Sc2RhZn (P4/mmm)
functional: ML-DFT (r2SCAN)
second-order elastic constant C11: 165 GPa

Mn3Zn2Pd3Se8 (Pmmm)
functional: ML-DFT (r2SCAN)
second-order elastic constant C11: 91 GPa

AuZn7 (Fm-3m)
functional: ML-DFT (r2SCAN)
second-order elastic constant C11: 116 GPa

Ca5Sc4Al4 (C2/m)
functional: ML-DFT (r2SCAN)
second-order elastic constant C11: 67 GPa

ordered Sc2Se1.5S1.5 (P2_1/m)
functional: ML-r2SCAN+rVV10
second-order elastic constant C11: 106 GPa

HfSbS (Immm)
functional: ML-r2SCAN+rVV10
second-order elastic constant C11: 179 GPa

BaPd2Al4 (Cmmm)
functional: ML-DFT (r2SCAN)
second-order elastic constant C11: 119 GPa

Ca5Ta4O15 (P-3c1)
functional: ML-DFT (r2SCAN)
second-order elastic constant C11: 287 GPa